{"formula": "scandium cobalt nitride Sc2CoN", "sg": "P4/mmm, tetragonal", "xc": "ML-r2SCAN", "plasma frequency [eV]": 2.7}
{"formula": "Sc3SbN2", "sg": "P63/mmc, hexagonal", "xc": "ML-r2SCAN", "plasma frequency [eV]": 4.7}
{"formula": "magnesium indium antimonide Mg8In2Sb", "sg": "C2/m, monoclinic", "xc": "ML-r2SCAN", "plasma frequency [eV]": 5.6}
{"formula": "La-Y-Sc compound La2Y5Sc2", "sg": "P-1, triclinic", "xc": "ML-r2SCAN", "plasma frequency [eV]": 1.7}
{"formula": "yttrium tantalum niobium silicide Y2Ta3Nb2Si10", "sg": "P3m1, trigonal", "xc": "ML-r²SCAN, from the Fermi surface", "mean free-carrier plasma frequency ωpl [eV]": 2.6}
{"formula": "BaAg3Al4", "sg": "Cmc21", "xc": "ML-r2SCAN", "plasma frequency [eV]": 3.8}
{"formula": "CrAg4Pd6Pb12", "sg": "P3m1", "xc": "ML-r2SCAN", "plasma frequency [eV]": 4.0}
{"formula": "Sc-Nb-Cu compound Sc2NbCu", "sg": "P4/mmm, tetragonal", "xc": "ML-r2SCAN", "plasma frequency [eV]": 4.2}